Surrogate-model predictions

Within ML-predicted r²SCAN+rVV10, orthorhombic Ca3GeO(110) grown on cubic Si(111) is found to have an ideal work of separation (W_sep) of 2.13 J/m2.

Within ML-predicted r²SCAN+rVV10, hexagonal close-packed Os(10-10) grown on hexagonal LaZn5(10-10) is found to have an ideal work of separation (W_sep) of 4.36 J/m2.

Within ML-predicted r²SCAN+rVV10, rhombohedral NiS(11-20) grown on 3C-Ag(100) is found to have an ideal work of separation (W_sep) of 1.45 J/m2.

C49 ZrSi2(010) grown on palmierite-type Sr3V2O8(01-12) was studied in ML-predicted r²SCAN+rVV10 (remark: this method failed a lab check: work of separation), where its ideal work of separation (W_sep) equals 1.35 J/m2.

cubic RuAl(100) grown on MgCu2-type ScNi2(100) was studied in ML-predicted r²SCAN+rVV10, where its ideal work of separation (W_sep) equals 4.88 J/m2.

hexagonal Mg(0001) grown on hexagonal Pr(0001) was studied in ML-predicted r²SCAN+rVV10, where its ideal work of separation (W_sep) equals 1.55 J/m2.

Within ML-predicted r²SCAN+rVV10, orthorhombic FeB(001) grown on 3C-Ag(111) is found to have an ideal work of separation (W_sep) of 2.29 J/m2.

Within ML-predicted r²SCAN+rVV10, cubic KCl(110) grown on orthorhombic AgCu2PS4(010) is found to have an ideal work of separation (W_sep) of 0.31 J/m2.

RuAl(110) bonded to Mo2B(101) was studied in ML-predicted r²SCAN+rVV10 (remark: this method has passed no lab check, and failed one on pairs that react), where its separation work equals 4.62 J/m2.

α-Ti3AlC2(0001) grown on α-Tl(10-11) was studied in ML-predicted r²SCAN+rVV10, where its ideal work of separation (W_sep) equals 2.32 J/m2.

rhombohedral PdCoO2(0001) grown on orthorhombic YGe(010) was studied in ML-predicted r²SCAN+rVV10, where its ideal work of separation (W_sep) equals 4.77 J/m2.

Within ML-predicted r²SCAN+rVV10, orthorhombic SrCaSi(100) grown on B1 MgO(100) is found to have an ideal work of separation (W_sep) of 0.39 J/m2.

Within ML-predicted r²SCAN+rVV10, Fd-3m TiW(100) [bcc (100)] on R-3m RbLuO2(0001) (remark: this method failed a lab check: work of separation) is found to have an ideal work of separation (W_sep) of 0.37 J/m2.

rhombohedral Sb(0001) grown on rhombohedral Bi3Se4(0001) was studied in ML-predicted r²SCAN+rVV10, where its ideal work of separation (W_sep) equals 0.39 J/m2.

Within ML-predicted r²SCAN+rVV10, C11b TaNi2(001) grown on hexagonal Zn(0001) is found to have an ideal work of separation (W_sep) of 3.18 J/m2.

hexagonal Hf2S(10-12) grown on cubic Li2AgSb(100) was studied in ML-predicted r²SCAN+rVV10 (remark: this method failed a lab check: work of separation), where its ideal work of separation (W_sep) equals 2.19 J/m2.

orthorhombic PtSi(011) grown on rhombohedral PdCoO2(01-15) was studied in ML-predicted r²SCAN+rVV10, where its ideal work of separation (W_sep) equals 3.04 J/m2.

Within ML-predicted r²SCAN+rVV10, orthorhombic Nb5B6(010) grown on tetragonal PbTiO3(100) (remark: this method failed a lab check: work of separation) is found to have an ideal work of separation (W_sep) of 2.94 J/m2.

B2 NdCd(100) grown on cubic MgAu(111) was studied in ML-predicted r²SCAN+rVV10, where its ideal work of separation (W_sep) equals 2.57 J/m2.

Within ML-predicted r²SCAN+rVV10, cubic Fe(100) grown on cubic Nb3Al2C(100) is found to have an ideal work of separation (W_sep) of 3.72 J/m2.

Within ML-predicted r²SCAN+rVV10, Ru(0001) bonded to polar orthorhombic hafnia-type ZrO2(110) (remark: this method failed a lab check: a work of adhesion's change between two substrates) is found to have a separation work of 1.97 J/m2.

P6/mmm VB2(10-11) on I4/mcm Ta2Ni(110) was studied in ML-predicted r²SCAN+rVV10, where its ideal work of separation (W_sep) equals 4.78 J/m2.

Within ML-predicted r²SCAN+rVV10, rhombohedral Ti8C5(0001) grown on hexagonal AlN(0001)B (remark: this method failed a lab check: work of separation) is found to have an ideal work of separation (W_sep) of 5.95 J/m2.

marcasite-type NiSb2(010) grown on CuAu-type NbIr(110) was studied in ML-predicted r²SCAN+rVV10, where its ideal work of separation (W_sep) equals 2.76 J/m2.

P3121 IrGe4(10-11) on I41/amd LuPO4(110) was studied in ML-predicted r²SCAN+rVV10 (remark: this method failed a lab check: work of separation), where its ideal work of separation (W_sep) equals 0.45 J/m2.

Within ML-predicted r²SCAN+rVV10, Fd-3m LaNi2(100) on Fm-3m Rb2TeCl6(100) (remark: this method failed a lab check: work of separation) is found to have an ideal work of separation (W_sep) of 2.55 J/m2.

Within ML-predicted r²SCAN+rVV10, tetragonal MoO2(001) grown on monoclinic Nb2Se(001) is found to have an ideal work of separation (W_sep) of 1.56 J/m2.

hexagonal Mg(0001) grown on cubic LaZn(100) was studied in ML-predicted r²SCAN+rVV10, where its ideal work of separation (W_sep) equals 1.76 J/m2.

Within ML-predicted r²SCAN+rVV10, Cu3Au-type NbIr3(100) grown on orthorhombic perovskite SrNbO3(100) is found to have an ideal work of separation (W_sep) of 3.38 J/m2.

Within ML-predicted r²SCAN+rVV10, MoSi2-type OsAl2(001) grown on orthorhombic Ca2SiO4(100) is found to have an ideal work of separation (W_sep) of 1.17 J/m2.

Fd-3m Si(110) on Pnma LaFeO3(100) was studied in ML-predicted r²SCAN+rVV10, where its ideal work of separation (W_sep) equals 2.07 J/m2.

rhombohedral Y2C(0001) grown on cubic KCl(100) was studied in ML-predicted r²SCAN+rVV10 (remark: this method failed a lab check: work of separation), where its ideal work of separation (W_sep) equals 0.28 J/m2.